Estimates for ideal, clean interfaces

ML-estimated r2SCAN+rVV10 predicts that a VB(010)/cubic HfO2(111) stack (remark: this method failed a lab check: work of separation) has a work of separation of 2.4 J/m^2.